Surrogate-model predictions for real and hypothetical materials.

Compound; Space group; Theory; Bulk elastic modulus [GPa]
In2AsSe4; No. 74; ML-r²SCAN; 51.3
U3Be3Cu6Te6Se4S2; P21; ML-r2SCAN+rVV10; 64
Tb6ZrNbGa3S7; No. 123; ML-r2SCAN+rVV10; 98
V2Cu2SiGe; Cmmm; ML-r²SCAN; 155
SiBC2; No. 216; ML-r²SCAN; 220
ordered Ba0.25Ca0.75NbAs3; No. 123; ML-r²SCAN; 77
Sc3RuCu2; Cmmm; ML-r²SCAN; 111
Tb2Mo3Si4; No. 14; ML-r²SCAN; 166
Ta3SbO3; No. 44; ML-r2SCAN+rVV10; 175
SrIn2GeSi; P3m1; ML-PBEsol; 49.5
ordered Mg0.4Zn0.6Te0.8S0.2; No. 5; ML-r2SCAN+rVV10; 49.5
CaPt3Ge2; No. 191; ML-r²SCAN; 146